Provenance: each value below was estimated by a machine-learned model emulating the named method, and none was calculated or measured. Some random noise has been added.

Within the ML-predicted HSE approximation, the interstitial detachment energy (cost of moving the added interstitial far from the cluster, all species neutral) for one Hf atom in an interstitial position added to the N3V cluster in diamond cubic Si (Fd-3m) takes the value about 2.1 eV.
When the SnAl3V cluster in diamond-cubic germanium is treated with ML-predicted HSE, the total complex binding energy (summed formation energies of the neutral constituents minus that of the neutral cluster) is about 2.3 eV.
Density functional theory with ML-predicted HSE puts the total complex binding energy (summed formation energies of the neutral constituents minus that of the neutral cluster) for a dopant-vacancy complex of composition Mg3AlV in α-Ge at 3.7 eV.
Note on manganese in an interstitial position adjacent to substitutional gallium in Ge (germanium): association energy for neutral defects (energy cost of separating the pair) with ML-predicted HSE is 1.4 eV.
Based on ML-predicted HSE, the interstitial detachment energy (cost of moving the added interstitial far from the cluster, all species neutral) for the complex formed when interstitial Ni joins the vacancy-centred B4V cluster in germanium (Ge) is estimated at 1.9 eV.
Question: For Fe on Ge's site next to Nb on Ge's site in zinc-blende SiGe (F-43m, an ordered alloy), what is the E_bind (> 0 is attractive) for neutral pair from neutral constituents in ML-predicted HSE? Answer: about 1.4 eV.
Within ML-predicted HSE, the trapping energy (energy released when the neutral cluster binds one more neutral interstitial) for diamond cubic elemental silicon (Fd-3m) containing an extra Mo atom between lattice sites attached to a cluster of one B substituted next to a vacancy comes to 3.69 eV.
The short answer is that the ML-predicted HSE pair binding energy (energy released on pairing) for neutral defects for the Ru_i–Pd_Si center in diamond cubic elemental silicon (Fd-3m) is 1.8 eV.
At the ML-predicted HSE level, the E_bind (neutral defects, positive = bound) for the Ga–Sc complex (Ga_Si–Sc_i) in diamond cubic Si is 1.8 eV.
Next is H on Ge's site next to Mn on Ge's site in diamond-cubic Ge (Fd-3m), where ML-predicted HSE puts the binding energy E_b (neutral defects, isolated defects minus complex) at 0.91 eV.
